Estimated by a model fitted to DFT

ML-predicted DFT-HSE06 run on 2H-WS2 [P63/mmc], complex formed by a C-for-S substitution and a Co interstitial defect (C_S–Co_i) finished: binding energy (positive if they attract) (between neutral defects) = 1.8 eV
ML-estimated DFT-HSE06 run on wurtzite BeO [P63mc], Mo on Be's site next to Zr on Be's site finished: binding energy (positive if they attract) (Mo_Be(-1) + Zr_Be(0) → Mo_Be–Zr_Be(-1)) = 2.12 eV
ML-predicted DFT-r2SCAN run on TiC [Fm-3m], W migration by the vacancy mechanism, rock-salt, on Ti's site, paired with a vacancy of Ti finished: migration barrier = 5.36 eV
ML-estimated DFT-HSE06 run on B4 ZnO, complex formed by an Ag-for-Zn substitution and a Si-for-O substitution (Ag_Zn–Si_O) (remark: shallow levels aren't counted) finished: transition level below conduction band (+3/+1) = 1.24 eV
estimated DFT-HSE06 run on 2H-MoS2 [P63/mmc], complex formed by a Ta-for-Mo substitution and a W-for-Mo substitution (Ta_Mo–W_Mo) finished: binding energy (positive if they attract) (Ta_Mo(-1) + W_Mo(0) → Ta_Mo–W_Mo(-1)) = -0.13 eV
estimated DFT-HSE06 run on beta-Si3N4 [P63/m], Cd on Si's site next to Sn on Si's site (remark: shallow levels aren't counted) finished: transition level above valence band (-1/-2) = 1.78 eV
surrogate DFT-HSE06 run on CuAu-I ordered InGaAs2, complex formed by an Al-for-In substitution and a Be-for-Ga substitution (Al_In–Be_Ga), ordered alloy structure finished: binding energy (positive if they attract) (Fermi level at the valence band's top) = -0.06 eV
ML-predicted DFT-HSE06 run on baddeleyite (ZrO2), complex formed by O on the Zr site and a Sn-for-Zr substitution (O_Zr–Sn_Zr) finished: binding energy (positive if they attract) (Fermi level at the host's own trapped hole's level) = 0.29 eV
ML-estimated DFT-HSE06 run on HfO2 [Pca21], Ru migration by the interstitial mechanism, polar orthorhombic, charge +2 finished: migration barrier = 3.33 eV
ML-estimated DFT-HSE06 run on InGaZnO4 [P2/m], complex formed by a Mg-for-Zn substitution and a P-for-In substitution (Mg_Zn–P_In), ordered alloy structure (remark: shallow levels aren't counted) finished: transition level above valence band (+2/0) = 2.77 eV
ML-DFT-HSE06 run on C [Fd-3m], Cl on C's site next to Mg on C's site finished: binding energy (positive if they attract) (Cl_C(+2) + Mg_C(0) → Cl_C–Mg_C(+2)) = 4.72 eV
estimated DFT-HSE06 run on zinc-blende InP [F-43m], complex formed by a Ge-for-In substitution and a S-for-P substitution (Ge_In–S_P) finished: binding energy (positive if they attract) (Ge_In(+1) + S_P(+1) + 2 e⁻ → Ge_In–S_P(0)) = -0.26 eV